Neural-network predictions for possibly hypothetical materials:

We ran ML-r²SCAN+rVV10 on Be2AlSbTe2 [Cmc21] (at 300 K) and found that its 50% quantile of the κ$_{L}$-weighted phonon frequency distribution is 55.0 cm⁻¹. When CoIn$_{2}$TeO$_{8}$ [Cmmm, #65] (at a temperature of 300 K) is calculated with ML-r²SCAN+U, the 50% quantile of the κ$_{L}$-weighted phonon frequency distribution is 79.7 cm⁻¹. When Sr$_{2}$MnTe$_{3}$O$_{10}$ [P-1, #2] (at a temperature of 300 K) is calculated with ML-DFT (r2SCAN), the 50% quantile of the κ$_{L}$-weighted phonon frequency distribution is 37.4 cm⁻¹. We ran ML-DFT (r2SCAN) on Ca$_{3}$AlN$_{3}$ [P6$_{3}$/m, #176] (at a temperature of 300 K) and found that its 50% quantile of the κ$_{L}$-weighted phonon frequency distribution is 78.6 cm⁻¹. We ran ML-DFT (r2SCAN) on InTh$_{2}$Se$_{5}$ [C2/c, #15] (at a temperature of 300 K) and found that its 50% quantile of the κ$_{L}$-weighted phonon frequency distribution is 27.5 cm⁻¹. We ran ML-DFT (r2SCAN) on 6H-perovskite Ba$_{3}$MgSb$_{2}$O$_{9}$ (at a temperature of 300 K) and found that its 50% quantile of the κ$_{L}$-weighted phonon frequency distribution is 57.7 cm⁻¹. When CaSn$_{3}$O(PO$_{4}$)$_{3}$ [P2$_{1}$/m, #11] (at a temperature of 300 K) is calculated with ML-DFT (r2SCAN), the 50% quantile of the κ$_{L}$-weighted phonon frequency distribution is 44.2 cm⁻¹. When SrGaCoO$_{4}$ [P-42m, #111] (at a temperature of 300 K) is calculated with ML-DFT (r2SCAN), the 50% quantile of the κ$_{L}$-weighted phonon frequency distribution is 56.4 cm⁻¹. When Ba$_{3}$ZnAs$_{2}$O$_{9}$ [P-3m1, #164] (at a temperature of 300 K) is calculated with ML-DFT (r2SCAN), the 50% quantile of the κ$_{L}$-weighted phonon frequency distribution is 67.4 cm⁻¹. We ran ML-DFT (r2SCAN) on Ca$_{2}$ZnGeO$_{4}$ [Pc, #7] (at a temperature of 300 K) and found that its 50% quantile of the κ$_{L}$-weighted phonon frequency distribution is 51.6 cm⁻¹. We ran ML-DFT (r2SCAN) on CaSiSeO$_{6}$ [P312, #149] (at a temperature of 300 K) and found that its 50% quantile of the κ$_{L}$-weighted phonon frequency distribution is 110 cm⁻¹. When Sc2Ti2HO8 [P-1] (at 300 K) is calculated with ML-r²SCAN+U, the 50% quantile of the κ$_{L}$-weighted phonon frequency distribution is 82.7 cm⁻¹. When CaCu$_{2}$O$_{4}$ [I4$_{1}$/a, #88] (at a temperature of 300 K) is calculated with ML-DFT (r2SCAN), the 50% quantile of the κ$_{L}$-weighted phonon frequency distribution is 80.8 cm⁻¹. When Na$_{2}$GeO$_{3}$ [Cmc2$_{1}$, #36] (at a temperature of 300 K) is calculated with ML-DFT (r2SCAN), the 50% quantile of the κ$_{L}$-weighted phonon frequency distribution is 63.9 cm⁻¹. When CsNaTe [Pnma] (at 300 K) is calculated with ML-r²SCAN+rVV10, the 50% quantile of the κ$_{L}$-weighted phonon frequency distribution is 27.3 cm⁻¹. When Zn12Te3Se2S4O3 [I-42m] (at 300 K) is calculated with ML-DFT (r2SCAN), the 50% quantile of the κ$_{L}$-weighted phonon frequency distribution is 38.4 cm⁻¹. We ran ML-DFT (r2SCAN) on C$_{15}$H$_{12}$Cl$_{2}$O$_{2}$ [P4/mmm, #123] (at a temperature of 300 K) and found that its 50% quantile of the κ$_{L}$-weighted phonon frequency distribution is 45.0 cm⁻¹. We ran ML-DFT (r2SCAN) on Ca2LaNaF8 [I4/mmm] (at 300 K) and found that its 50% quantile of the κ$_{L}$-weighted phonon frequency distribution is 63.0 cm⁻¹. When HErW2O8 [P321] (at 300 K) is calculated with ML-DFT (r2SCAN), the 50% quantile of the κ$_{L}$-weighted phonon frequency distribution is 39.2 cm⁻¹. When Sr2BiFeS5 [Pnma] (at 300 K) is calculated with ML-r²SCAN+rVV10, the 50% quantile of the κ$_{L}$-weighted phonon frequency distribution is 33.2 cm⁻¹. When BeSiAsP [Cc, #9] (at a temperature of 300 K) is calculated with ML-DFT (r2SCAN), the 50% quantile of the κ$_{L}$-weighted phonon frequency distribution is 77.6 cm⁻¹. When Lu2O2Te [P-3m1] (at 300 K) is calculated with ML-DFT (r2SCAN), the 50% quantile of the κ$_{L}$-weighted phonon frequency distribution is 70.5 cm⁻¹. We ran ML-DFT (r2SCAN) on BaV2Cu3Ag3Se9S [P1] (at 300 K) and found that its 50% quantile of the κ$_{L}$-weighted phonon frequency distribution is 19.6 cm⁻¹. When YBiTe$_{3}$ [R3m, #160] (at a temperature of 300 K) is calculated with ML-r²SCAN+rVV10, the 50% quantile of the κ$_{L}$-weighted phonon frequency distribution is 29.1 cm⁻¹.